Estimates, from a fitted model

# ML-estimated bulk modulus B [GPa]; ML-estimated volume per atom [Å^3]; ML-estimated Young's modulus [gigapascals]; ML-estimated formation enthalpy per atom [eV/atom]
TiAs2 (titanium diarsenide): 125, 16.80, 191, -0.71
Dy4B3C4: 133, 13.49, 180, -0.63
Ir4Si5: 217, 14.32, 238, -0.61
DyNi4P2: 172, 13.03, 215, -0.9
Mg2Bi2Mn: 36.1, 27.1, 47.9, -0.25
FeHCl2: 21.0, 18.24, 27.8, -0.9
SrH4SO6: 40.8, 10.72, 38.8, -1.7
ordered ZrSn0.5Ge0.5: 117, 20.5, 155, -0.8